Rough figures, taken from calculations and perturbed at random

Ni_{i}–Se_{Si} in Si was studied in approximate DFT-HSE06, where its pair binding energy ((Se_{Si}-Ni_{i})^× from Se_{Si}^× + Ni_{i}^×, > 0 is attractive) equals -0.01 eV.
V_{Si}–B_{Si} in 3C-SiC was studied in approximate DFT-HSE06 (remark: B_Si–v_Si(0) can rearrange into a lower defect; B_Si–v_Si can rearrange into a lower defect; v_Si can rearrange into a lower defect), where its pair binding energy (neutral pair from neutral constituents, > 0 is attractive) equals 0.67 eV.
S on O's site next to Sn on Hf's site in monoclinic HfO2 (P21/c) was studied in approximate DFT-HSE06 (remark: the host may rearrange around S_O–Sn_Hf(+6); S_O–Sn_Hf(+6) may not be converged; the host may rearrange around S_O(+6); S_O(+6) may not be converged; a level of S_O–Sn_Hf may be missing), where its pair binding energy ((S_{O}-Sn_{Hf})^•••••• from S_{O}^•••••• + Sn_{Hf}^×, > 0 is attractive) equals 0.01 eV.
As on N's site next to As on N's site in wurtzite GaN (P63mc) was studied in approximate DFT-HSE06, where its pair binding energy ((As_{N}-As_{N})^•• from As_{N}^• + As_{N}^•, > 0 is attractive) equals 2.07 eV.